Predictions of a model fitted to DFT for possibly hypothetical materials (not calculations)

## Al0.3125Ga0.6875As0.875P0.125/GaP0.125As0.875 grown on GaAs(001)
ML-HSE06 with spin–orbit coupling results
remark: this method failed a lab check
ΔEc (second layer relative to the first layer): -0.23 eV